Neural-network predictions for real and hypothetical materials (not simulated directly):

HfS₃(001) (P2₁/m) on MgGeP₂(110) (I4̄2d)
functional: ML-r2SCAN+rVV10
remark: this method failed a lab check
interfacial work of separation: 0.29 J/m²

K₂Te(110) (Fm3̄m) on Mo₂N(001) (I4₁/amd)
functional: ML-r2SCAN+rVV10
remark: this method failed a lab check
interfacial work of separation: 0.86 J/m²

Ta₂C(011̄1) (P3̄m1) on BaZrO₃(100) (Pm3̄m)
functional: ML-r2SCAN+rVV10
remark: this method failed a lab check
interfacial work of separation: 2.02 J/m²

Pm-3m Na3OCl(100) on I4/mmm Sr3Ti2O7(001), fit 2
functional: ML-r2SCAN+rVV10
remark: this method failed a lab check
interfacial work of separation: 1.03 J/m²